ML estimates for real and hypothetical materials (not calculations).

formula & symmetry & theory & product of bulk resistivity and mean free path (ρ_0λ) along the optimal axis [×10⁻¹⁶ Ω m²] \\
\hline
orthorhombic Ge5Pt6N & Immm, No. 71 & ML-r²SCAN & 17 \\